# Neural-network predictions for materials that may not exist (not simulated directly)

ML-r²SCAN+D3 run on amorphous As9Ge33S58 (remark: a learned potential made the glass) finished: formation energy = -0.22 eV/atom
ML-r²SCAN+D3 run on amorphous As11Se8Te81 (remark: a learned potential made the glass) finished: formation energy = 0.11 eV/atom
ML-r²SCAN run on amorphous Si83Co17 oxide (remark: a learned potential made the glass) finished: formation energy = -2.80 eV/atom
ML-r²SCAN+D3 run on amorphous As26Ge14Se9Si20Te31 (remark: a learned potential made the glass) finished: formation energy = 0.03 eV/atom
ML-r²SCAN run on amorphous Sc2O3-doped SiO2 (19.8 mol% Sc2O3) (remark: a learned potential made the glass) finished: formation energy = -3.13 eV/atom
ML-r²SCAN run on amorphous Al53Si47 oxynitride with 40% N (remark: a learned potential made the glass) finished: formation energy = -2.21 eV/atom
ML-r²SCAN run on amorphous Pt48Sr43Ta9 oxide (remark: a learned potential made the glass) finished: formation energy = -2.25 eV/atom
ML-r²SCAN+D3 run on amorphous Sb19Ga18Si8Se55 (remark: a learned potential made the glass) finished: formation energy = -0.37 eV/atom
ML-r²SCAN run on amorphous Si0.85Ti0.15OxNy (N/(N+O) = 0.26) (remark: a learned potential made the glass) finished: formation energy = -2.37 eV/atom
ML-r²SCAN+D3 run on amorphous Ge13S73Sb14 (remark: a learned potential made the glass) finished: formation energy = -0.15 eV/atom
ML-r²SCAN+D3 run on amorphous As45Se55 (remark: a learned potential made the glass) finished: formation energy = -0.01 eV/atom
ML-r²SCAN run on amorphous Ti0.45Si0.43Al0.12OxNy (N/(N+O) = 0.06) (remark: a learned potential made the glass) finished: formation energy = -2.84 eV/atom